Machine-learning estimates for possibly hypothetical materials:

Compound & Space group & System & Theory & Remark & Result \\
\hline
copper palladium vanadium oxide (CuPdVO6) & P-421m & oxygen vacancy diffusion, ion charge: -2, path: the easiest & ML-HSE06 on a learned potential's paths & - & migration barrier 0.84 eV \\
amorphous As77Si14Ge9 oxide & - & - & ML-r2SCAN+rVV10 & a learned potential made the glass & elastic modulus (E) 46.1 GPa \\